Task: estimate the ML-r2SCAN+U result for Rb3CaNi2F9 [P-3m1].
Answer: hole density of states mass 27.6 m_e

Q: What does ML-DFT (r2SCAN) give for InMnNd3S7 [P6_3, no. 173]?
A: The bulk over shear modulus is 1.94.

Task: estimate the ML-DFT (r2SCAN) result for ordered K0.25Na0.75In2O4 [Fd-3m, no. 227] (at T = 300 K).
Answer: median speed (heat carriers) 2.49 km/s

Q: What does ML-DFT (r2SCAN) give for AuNb9Ni3 [C2/m, no. 12]?
A: The colour CIELAB (L*) is 83.0.

Task: estimate the ML-r2SCAN+rVV10 result for F6RaSn [P4_2/mcm, no. 132].
Answer: cohesive energy 4.70 eV/atom

Q: What does ML-DFT (r2SCAN) give for ordered Mg0.5Zn0.5SnAs2 [I-4, no. 82]?
A: The refractive index is 3.43.

Task: estimate the ML-DFT (r2SCAN) result for Cu8EuMg3 [R3m, no. 160].
Answer: resistivity times mean free path along worst axis 16.7 ×10⁻¹⁶ Ω m²

Task: estimate the ML-r2SCAN+rVV10 result for the Mn3Ga(001) (I4/mmm)/PrMg2(111) (Fd-3m) interface, coincidence cell 3.
Answer: shortest distance across 2.73 Å

Task: estimate the ML-r2SCAN+rVV10 shifted to the HSE06 gap result for F4H7N [R3c, no. 161].
Answer: birefringence at long wavelengths 0.0149

Q: What does ML-DFT (r2SCAN) give for CaPd2Si2 [I4/mmm, no. 139]?
A: The elastic constant (C44) is 57.5 GPa.

Q: What does ML-DFT (r2SCAN) give for Ag5Sn [Cmmm]?
A: The states at Fermi level with spin-orbit coupling is 0.288 per eV per atom.

Task: estimate the ML-r2SCAN + SOC result for YAgOTe [Pcca].
Answer: conduction spin splitting coefficient α 0.0000 eV Å

Q: What does ML-r2SCAN+rVV10 shifted to the HSE06 gap give for GaInNi2Se5 [Cmm2, no. 35]?
A: The refractive index at long wavelengths is 3.04.

Task: estimate the ML-r2SCAN+rVV10 result for SiAsTe3 [C2/m].
Answer: vibrational free energy (50 K) 24.4 meV/atom

Q: What does ML-DFT (r2SCAN) give for SrAsPdGe2 [I-4m2]?
A: The absorption of a small sphere in water (700 to 1350 nm) is 6.26 μm²/μm³.

Q: What does ML-DFT (r2SCAN) give for Cu11Ge28 [R-3m, no. 166]?
A: The volume is 19.2 Å³ per atom.